Machine-learning estimates for real and hypothetical materials (not simulated directly).

Calculations on the Al0.3125Ga0.6875P0.8125Sb0.1875/GaAs heterojunction on a (001) In0.25Ga0.75As substrate with ML-HSE06 + spin-orbit coupling (remark: this method failed a lab check) yield a valence band offset Ev(Al0.3125Ga0.6875P0.8125Sb0.1875) − Ev(GaAs) of -0.14 eV. With ML-HSE06 + spin-orbit coupling, we obtain for the Al0.8125Ga0.1875As0.8125P0.1875/GaP heterojunction on a (001) GaAs0.875P0.125 substrate (remark: this method failed a lab check) a valence band offset Ev(Al0.8125Ga0.1875As0.8125P0.1875) − Ev(GaP) of -0.23 eV. Calculations on the Al0.625Ga0.375As/AlAs0.9375P0.0625 heterojunction on a (001) In0.3125Ga0.6875As substrate with ML-HSE06 + spin-orbit coupling (remark: this method failed a lab check) yield a valence band offset Ev(Al0.625Ga0.375As) − Ev(AlAs0.9375P0.0625) of 0.24 eV. Calculations on the ZnO/Al0.6875Ga0.3125N heterojunction on a (0001) ZnO substrate with ML-HSE06 + spin-orbit coupling (remark: this method failed a lab check) yield a valence band offset Ev(ZnO) − Ev(Al0.6875Ga0.3125N) of 0.35 eV. Calculations on the Al0.375Ga0.625As/Hg0.3125Cd0.6875Se heterojunction on a (001) InP substrate with ML-HSE06 + spin-orbit coupling (remark: this method failed a lab check) yield a valence band offset Ev(Al0.375Ga0.625As) − Ev(Hg0.3125Cd0.6875Se) of 0.40 eV. With ML-HSE06 + spin-orbit coupling, we obtain for the In0.75Ga0.25As/GaAs0.75Sb0.25 heterojunction on a (001) GaAs0.125Sb0.875 substrate (remark: this method failed a lab check) a valence band offset Ev(In0.75Ga0.25As) − Ev(GaAs0.75Sb0.25) of -0.35 eV. Calculations on the In0.25Al0.25Ga0.5As0.25Sb0.75/In0.375Al0.625P0.125Sb0.875 heterojunction on a (110) InAs substrate with ML-HSE06 + spin-orbit coupling (remark: this method failed a lab check) yield a valence band offset Ev(In0.25Al0.25Ga0.5As0.25Sb0.75) − Ev(In0.375Al0.625P0.125Sb0.875) of 0.03 eV. Calculations on the GaAs0.5625Sb0.4375/In0.25Al0.75As0.625Sb0.375 heterojunction on a (001) In0.0625Ga0.9375As substrate with ML-HSE06 + spin-orbit coupling (remark: this method failed a lab check) yield a valence band offset Ev(GaAs0.5625Sb0.4375) − Ev(In0.25Al0.75As0.625Sb0.375) of 0.27 eV. With ML-HSE06 + spin-orbit coupling, we obtain for the In0.4375Ga0.5625As/In0.375Ga0.625As0.9375P0.0625 heterojunction on a (001) InP substrate (remark: this method failed a lab check) a valence band offset Ev(In0.4375Ga0.5625As) − Ev(In0.375Ga0.625As0.9375P0.0625) of -0.02 eV. With ML-HSE06 + spin-orbit coupling, we obtain for the Si0.96875Ge0.03125/Si0.71875Ge0.28125 heterojunction on a (110) Ge substrate (remark: this method failed a lab check) a valence band offset Ev(Si0.96875Ge0.03125) − Ev(Si0.71875Ge0.28125) of -0.12 eV. With ML-HSE06 + spin-orbit coupling, we obtain for Al0.875Ga0.125Sb/In0.5Al0.5As0.5Sb0.5 on GaSb(001) (remark: this method failed a lab check) a valence band offset Ev(Al0.875Ga0.125Sb) − Ev(In0.5Al0.5As0.5Sb0.5) of 0.14 eV. Calculations on Hg0.5Zn0.5Se/Si0.5625Ge0.3125Sn0.125 on Si0.75Ge0.25(001) with ML-HSE06 + spin-orbit coupling (remark: this method failed a lab check) yield a valence band offset Ev(Hg0.5Zn0.5Se) − Ev(Si0.5625Ge0.3125Sn0.125) of -0.59 eV. With ML-HSE06 + spin-orbit coupling, we obtain for the Al0.25Ga0.75P/In0.375Ga0.625P heterojunction on a (001) InP substrate (remark: this method failed a lab check) a valence band offset Ev(Al0.25Ga0.75P) − Ev(In0.375Ga0.625P) of 0.03 eV. Calculations on In0.1875Al0.5625Ga0.25As0.9375Sb0.0625/Ge on Si0.34375Ge0.65625(001) with ML-HSE06 + spin-orbit coupling (remark: this method failed a lab check) yield a valence band offset Ev(In0.1875Al0.5625Ga0.25As0.9375Sb0.0625) − Ev(Ge) of -0.70 eV. With ML-HSE06 + spin-orbit coupling, we obtain for the Si0.28125Ge0.71875/GaAs0.5625P0.4375 heterojunction on a (001) GaAs substrate (remark: this method failed a lab check) a valence band offset Ev(Si0.28125Ge0.71875) − Ev(GaAs0.5625P0.4375) of 0.48 eV. With ML-HSE06 + spin-orbit coupling, we obtain for the Si0.40625Ge0.59375/Ge0.96875Sn0.03125 heterojunction on a (001) Si0.21875Ge0.78125 substrate (remark: this method failed a lab check) a valence band offset Ev(Si0.40625Ge0.59375) − Ev(Ge0.96875Sn0.03125) of -0.42 eV.